| compound | functional | remark | contact angle (CA) [degrees] |
|---|---|---|---|
| Os (0001) in contact with scheelite-structured CaWO4 (001) | ML-r2SCAN+rVV10 | this method failed a lab check | 140 |
| Bi (0001) in contact with Ta-terminated ε-Fe2N-structured Ta2N (0001) | ML-r2SCAN+rVV10 | this method failed a lab check | 0 |